Surrogate-model predictions

1. film of Pnma PtSi(011) on I41/a BaMoO4(101): estimated r²SCAN+rVV10 (remark: this method failed a lab check: work of separation) work per unit area to separate the interface into two free surfaces 0.8 J m⁻²
2. R-3m PdCoO2(01-15) on I4/m Nb5Se4(100): estimated r²SCAN+rVV10 work per unit area to separate the interface into two free surfaces 1.4 J m⁻²
3. film of R-3m TlBiS2(0001) on Fm-3m ZrO2(111): estimated r²SCAN+rVV10 work per unit area to separate the interface into two free surfaces 0.3 J m⁻²
4. film of I4/mmm TiH2(101) on I41md TaAs(101): estimated r²SCAN+rVV10 work per unit area to separate the interface into two free surfaces 2 J m⁻²
5. Fm-3m NaH(100) on Cc Cu2SiSe3(010): estimated r²SCAN+rVV10 work per unit area to separate the interface into two free surfaces 0.4 J m⁻²
6. film of P63/mmc Ti2GaC(0001) on Pnma ZrGe(001): estimated r²SCAN+rVV10 work per unit area to separate the interface into two free surfaces 3.6 J m⁻²
7. Fm-3m CaTe(100) on P4/mbm RbAlF4(001): estimated r²SCAN+rVV10 work per unit area to separate the interface into two free surfaces 0.1 J m⁻²
8. film of P6/mmm NbAu2(10-10) on P63/mcm Sc5Ge3(0001): estimated r²SCAN+rVV10 work per unit area to separate the interface into two free surfaces 3.5 J m⁻²